- copper aluminum telluride (CuAlTe2) in P-42m, tetragonal, Te_{i} center, at the chemical potential limit most favorable to the defect: ML-r2SCAN with HSE06 band edges (remark: further charges may be stable) formation energy at the VBM for charge state -1 4.21 eV